# Neural-network predictions

Task: estimate the ML-r²SCAN result for amorphous Sc52Y25Sb23 oxide (remark: a learned potential made the glass).
Answer: formation energy -3.12 eV/atom

Q: What does ML-r²SCAN+D3 give for glassy Ga3Se14Ta9Te74 (remark: a learned potential made the glass)?
A: The formation energy is -0.05 eV/atom.

Task: estimate the ML-r²SCAN result for glassy Sc0.45Al0.26Si0.2Y0.09OxNy (N/(N+O) = 0.26) (remark: a learned potential made the glass).
Answer: formation energy -2.84 eV/atom

Q: What does ML-r²SCAN give for amorphous Al56La24Si20 oxide (remark: a learned potential made the glass)?
A: The formation energy is -3.26 eV/atom.

Q: What does ML-r²SCAN+D3 give for glassy Sb26Se8Te66 (remark: a learned potential made the glass)?
A: The formation energy is 0.01 eV/atom.

Q: What does ML-r²SCAN+D3 give for glassy As10Ge17Se14Ta13Te46 (remark: a learned potential made the glass)?
A: The formation energy is -0.15 eV/atom.

Task: estimate the ML-r²SCAN+D3 result for glassy As34Ga19Ge20S27 (remark: a learned potential made the glass).
Answer: formation energy -0.23 eV/atom

Q: What does ML-r²SCAN give for amorphous Al67As33 oxide (remark: a learned potential made the glass)?
A: The formation energy is -2.73 eV/atom.

Q: What does ML-r²SCAN give for glassy Si0.8Ta0.12Ti0.08O2.06 (remark: a learned potential made the glass)?
A: The formation energy is -2.94 eV/atom.

Q: What does ML-r²SCAN give for glassy Ta0.48Si0.26Al0.16Ti0.1O2.16 (remark: a learned potential made the glass)?
A: The formation energy is -2.96 eV/atom.

Task: estimate the ML-r²SCAN+D3 result for amorphous Si47Ge16S31Se6 (remark: a learned potential made the glass).
Answer: formation energy -0.26 eV/atom

Task: estimate the ML-r²SCAN result for a-Al$_{0.59}$Si$_{0.35}$Ti$_{0.06}$O$_{1.71}$ (remark: a learned potential made the glass).
Answer: formation energy -3.04 eV/atom

Task: estimate the ML-r²SCAN result for glassy Al0.47Si0.39Y0.14O1.695 (remark: a learned potential made the glass).
Answer: formation energy -3.14 eV/atom

Q: What does ML-r²SCAN+D3 give for glassy Ge79S10Si11 (remark: a learned potential made the glass)?
A: The formation energy is -0.11 eV/atom.

Task: estimate the ML-r²SCAN result for a-Si$_{0.86}$La$_{0.14}$O$_{x}$ (remark: a learned potential made the glass).
Answer: formation energy -3.03 eV/atom

Task: estimate the ML-r²SCAN result for glassy Al0.46La0.29Y0.25OxNy (N/(N+O) = 0.22) (remark: a learned potential made the glass).
Answer: formation energy -2.92 eV/atom

Q: What does ML-r²SCAN+D3 give for glassy Ga9Si17Te74 (remark: a learned potential made the glass)?
A: The formation energy is -0.01 eV/atom.

Q: What does ML-r²SCAN+D3 give for glassy As13Ga15S72 (remark: a learned potential made the glass)?
A: The formation energy is -0.20 eV/atom.

Q: What does ML-r²SCAN give for glassy Si0.85Y0.09Ta0.06OxNy (N/(N+O) = 0.22) (remark: a learned potential made the glass)?
A: The formation energy is -2.50 eV/atom.

Q: What does ML-r²SCAN give for glassy Si0.77La0.23OxNy (N/(N+O) = 0.09) (remark: a learned potential made the glass)?
A: The formation energy is -2.91 eV/atom.

Task: estimate the ML-r²SCAN+D3 result for glassy Ge38Se27Si14Te21 (remark: a learned potential made the glass).
Answer: formation energy -0.04 eV/atom

Task: estimate the ML-r²SCAN+D3 result for glassy S4Sb17Se74Si5 (remark: a learned potential made the glass).
Answer: formation energy -0.07 eV/atom

Q: What does ML-r²SCAN give for amorphous Se53Sc47 oxynitride with 23% N (remark: a learned potential made the glass)?
A: The formation energy is -2.11 eV/atom.

Q: What does ML-r²SCAN give for glassy Si0.62Al0.3Y0.08OxNy (N/(N+O) = 0.22) (remark: a learned potential made the glass)?
A: The formation energy is -2.57 eV/atom.

Task: estimate the ML-r²SCAN+D3 result for glassy As11Sb11Se78 (remark: a learned potential made the glass).
Answer: formation energy 0.01 eV/atom

Task: estimate the ML-r²SCAN result for glassy Si0.74Ta0.21Al0.05O2.08 (remark: a learned potential made the glass).
Answer: formation energy -2.93 eV/atom

Q: What does ML-r²SCAN give for glassy Y0.52Si0.29Al0.19O1.645 (remark: a learned potential made the glass)?
A: The formation energy is -3.43 eV/atom.

Task: estimate the ML-r²SCAN+D3 result for amorphous As21Ga12Si58Se9 (remark: a learned potential made the glass).
Answer: formation energy -0.30 eV/atom

Q: What does ML-r²SCAN give for amorphous Si53Mg47 oxynitride with 12% N (remark: a learned potential made the glass)?
A: The formation energy is -2.68 eV/atom.

Q: What does ML-r²SCAN give for glassy Al0.62Ga0.33La0.05O1.5 (remark: a learned potential made the glass)?
A: The formation energy is -2.87 eV/atom.

Task: estimate the ML-r²SCAN result for glassy Ge0.78Y0.22OxNy (N/(N+O) = 0.05) (remark: a learned potential made the glass).
Answer: formation energy -2.33 eV/atom

Task: estimate the ML-r²SCAN result for amorphous Si42Ti41Al17 oxynitride with 12% N (remark: a learned potential made the glass).
Answer: formation energy -2.73 eV/atom